Surrogate-model predictions

sinoite (disilicon dinitride oxide), chlorine–boron complex (Cl_O–B_Si); ML-predicted HSE; pair binding energy (isolated defects minus complex) for B_Si (q = 0) + Cl_O (q = +1) ⇌ (B_Si–Cl_O) (q = +1): 1.29 eV
bixbyite indium(III) oxide, hydrogen–tellurium complex (H_i–Te_O); ML-predicted HSE; pair binding energy (isolated defects minus complex) for neutral pair from neutral constituents: 0.24 eV
rutile stannic oxide in P42/mnm, vacancy–hafnium complex (V_O–Hf_Sn); ML-estimated HSE; pair binding energy (isolated defects minus complex) for Hf_Sn (q = 0) + V_O (q = +1) ⇌ (Hf_Sn–V_O) (q = +1): -0.07 eV
anatase titania in I41/amd, magnesium–indium complex (Mg_Ti–In_Ti); estimated HSE; pair binding energy (isolated defects minus complex) for E_F = E_v + E_g/2: -0.2 eV